Estimates for ideal, clean interfaces

According to ML-predicted r²SCAN+rVV10, Pm-3m YAg(100) on I4/mmm Sr2TiO4(001) (remark: this method failed a lab check: work of separation) has a work of separation (WoS) of 1.6 J m⁻².
According to ML-predicted r²SCAN+rVV10, Pd4Se(001) on top of Sr3SnO(110) has a work of separation (WoS) of 2.3 J m⁻².
According to ML-predicted r²SCAN+rVV10, ScSe(100) on top of Ba2ZrS4(001) (remark: this method failed a lab check: work of separation) has a work of separation (WoS) of 0.7 J m⁻².
At the ML-predicted r²SCAN+rVV10 level, Nb(110) on top of Cs2PtCl6(110) (remark: this method failed a lab check: work of separation) shows a work of separation (WoS) of 2.1 J m⁻².
According to ML-predicted r²SCAN+rVV10, hexagonal C(0001) on top of WS2(0001) (remark: this method failed a lab check: work of separation) has a work of separation (WoS) of 0.4 J m⁻².
At the ML-predicted r²SCAN+rVV10 level, the In(101)/HfO2(210) (polar orthorhombic hafnia type) interface (remark: this method failed a lab check: a work of adhesion's change between two substrates) shows an interfacial cleavage energy of 0.8 J m⁻².
At the ML-predicted r²SCAN+rVV10 level, Pm-3m Ni3Si(111) on Fd-3m ScNi2(111) shows a work of separation (WoS) of 4.5 J m⁻².
At the ML-predicted r²SCAN+rVV10 level, Hf(10-11) on top of ZrPtGe(001) shows a work of separation (WoS) of 4.3 J m⁻².
At the ML-predicted r²SCAN+rVV10 level, IrO2(100) on top of ferroelectric orthorhombic ZrO2(110) (remark: this method failed a lab check: work of separation) shows a work of separation (WoS) of 1.7 J m⁻².
According to ML-predicted r²SCAN+rVV10, MgPd(111) on top of KZnF3(110) (remark: this method failed a lab check: work of separation) has a work of separation (WoS) of 1.1 J m⁻².
At the ML-predicted r²SCAN+rVV10 level, the Au(111)/X2 oxyorthosilicate-type Y2SiO5(001) interface (remark: this method failed a lab check: a work of adhesion's change between two substrates) shows an interfacial cleavage energy of 0.8 J m⁻².
According to ML-predicted r²SCAN+rVV10, Pm-3m BaNbO3(100) on Cmcm YGe(010) has a work of separation (WoS) of 2.8 J m⁻².